{"compound": "FeGaPO5", "space_group": "C2/c", "method": "ML-r2SCANh", "estimated E_g^SOC [eV]": 2.92}
{"compound": "CsGa2Cl7", "space_group": "Pna21", "method": "ML-hybrid DFT (HSE06)", "estimated E_g^SOC [eV]": 5.75}
{"compound": "Ni2SnO4", "space_group": "I4/mmm", "method": "ML-hybrid DFT (HSE06)", "estimated E_g^SOC [eV]": 2.48}
{"compound": "TiGa2", "space_group": "Cmmm", "method": "ML-DFT (r2SCAN)", "estimated E_g^SOC [eV]": 0.00}
{"compound": "MgIn2(BO3)2", "space_group": "P-1", "method": "ML-hybrid DFT (HSE06)", "estimated E_g^SOC [eV]": 3.55}
{"compound": "Sr4SiSb", "space_group": "P-3c1", "method": "ML-DFT (r2SCAN)", "estimated E_g^SOC [eV]": 0.00}
{"compound": "Gd6Cr3Ir6Pt8C18", "space_group": "C2/m", "method": "ML-DFT (r2SCAN)", "estimated E_g^SOC [eV]": 0.00}
{"compound": "BaSrSi3Ag4Sn", "space_group": "Pc", "method": "ML-DFT (r2SCAN)", "estimated E_g^SOC [eV]": 0.00}
{"compound": "RbNiAlF6", "space_group": "Imma", "method": "ML-hybrid DFT (HSE06)", "estimated E_g^SOC [eV]": 6.34}
{"compound": "Sr2NbAsO6", "space_group": "Pmmn", "method": "ML-DFT (r2SCAN)", "estimated E_g^SOC [eV]": 2.74}
{"compound": "V2CuSn", "space_group": "I4/mmm", "method": "ML-DFT (r2SCAN)", "estimated E_g^SOC [eV]": 0.00}
{"compound": "K2Na4Mn2HO3", "space_group": "P43212", "method": "ML-DFT (r2SCAN)", "estimated E_g^SOC [eV]": 0.66}
{"compound": "YSnSrO6", "space_group": "P-31c", "method": "ML-DFT (r2SCAN)", "estimated E_g^SOC [eV]": 0.02}
{"compound": "C16H30Hf4O2S2", "space_group": "P-1", "method": "ML-hybrid DFT (HSE06)", "estimated E_g^SOC [eV]": 3.83}
{"compound": "Sr8Zn4Ga16Ag9Au3", "space_group": "P-4m2", "method": "ML-DFT (r2SCAN)", "estimated E_g^SOC [eV]": 0.00}
{"compound": "KNaWS4", "space_group": "P21/m", "method": "ML-hybrid DFT (HSE06)", "estimated E_g^SOC [eV]": 2.57}